Estimates, from a fitted model

# ML-estimated melting point [K]
ZrPtMg | 1745
CsBiO2 | 1023
Cd4GeSb2P2 | 908
Cl2Xe | 297
Y3Co5O12 | 2038
C2/c Na2Pd2S3 | 1013
Cs3SrMg2Sn3 | 987
Cs3YI6 | 974
Te3PbSb4 | 817
C3DyTl3 | 1088
MnOsO4 | 1411
Ir2VGe | 1742
KCdBr3 | 703
YBiTe2 | 1418
LaBi2 | 1379
Rb3TbCl6 | 1073
La1.95Y0.05C3.025 | 1934
MnPSb | 1098
Cs3ZnNi3Br11 | 888
Fd-3m Tb2FeO4 | 2099
Pnma Sr2SbInTe5 | 1050
CuRu2 | 1684
SrHgPd | 1095
I4/mmm PrZn4 | 1206
Ba2Pt | 1117
RbTe2I5 | 571
BaCoS7SnY2 | 1503
CaCd3Sn2 | 817
P-1 PrBO3 | 1812
Ba3Li4Sn2Se9 | 1230
P6_322 NO3 | 246